{"compound": "ScLa2N3", "space_group": "P-3m1", "method": "ML-r2SCAN", "r2SCAN-BTE orientationally averaged lattice thermal conductivity at 300 K in the isotopically pure limit [W/m-K]": 3.0}
{"compound": "HfLi2K2O4", "space_group": "C2/m", "system": "temperature: 300", "method": "ML-r2SCAN", "r2SCAN-BTE orientationally averaged lattice thermal conductivity at 300 K in the isotopically pure limit [W/m-K]": 3.2}
{"compound": "Al2NiH2O6", "space_group": "Pa-3", "method": "ML-r2SCAN", "r2SCAN-BTE orientationally averaged lattice thermal conductivity at 300 K in the isotopically pure limit [W/m-K]": 23}
{"compound": "BiAsTe3", "space_group": "Cmc21", "system": "temperature: 300", "method": "ML-r²SCAN+rVV10", "r2SCAN-BTE orientationally averaged lattice thermal conductivity at 300 K in the isotopically pure limit [W/m-K]": 1.1}
{"compound": "SrBaSi2Se2S4", "space_group": "C2", "system": "300 K", "method": "ML-r²SCAN+rVV10", "lattice thermal conductivity κl in the absence of isotopic disorder [W/m-K]": 0.8}
{"compound": "Cu2ZnSiS4", "space_group": "I-4", "system": "temperature: 300", "method": "ML-r²SCAN+rVV10", "r2SCAN-BTE orientationally averaged lattice thermal conductivity at 300 K in the isotopically pure limit [W/m-K]": 7}
{"compound": "Ga4P6W3Se23S4", "space_group": "R3", "system": "temperature: 300", "method": "ML-r²SCAN+rVV10", "r2SCAN-BTE orientationally averaged lattice thermal conductivity at 300 K in the isotopically pure limit [W/m-K]": 1.4}
{"compound": "Mg2WO7S", "space_group": "P21", "method": "ML-r2SCAN", "r2SCAN-BTE orientationally averaged lattice thermal conductivity at 300 K in the isotopically pure limit [W/m-K]": 1.9}
{"compound": "Al12Mg2Ba3TeS21", "space_group": "P2", "method": "ML-r2SCAN", "r2SCAN-BTE orientationally averaged lattice thermal conductivity at 300 K in the isotopically pure limit [W/m-K]": 1.1}
{"compound": "TlCsSiS3", "space_group": "C2/m", "method": "ML-r2SCAN", "r2SCAN-BTE orientationally averaged lattice thermal conductivity at 300 K in the isotopically pure limit [W/m-K]": 0.4}
{"compound": "LiZnBGeP2S2", "space_group": "P-4", "method": "ML-r2SCAN", "r2SCAN-BTE orientationally averaged lattice thermal conductivity at 300 K in the isotopically pure limit [W/m-K]": 20}
{"compound": "HfCu2SeS2", "space_group": "C2/m", "system": "300 K", "method": "ML-r²SCAN+rVV10", "lattice thermal conductivity κl in the absence of isotopic disorder [W/m-K]": 1.9}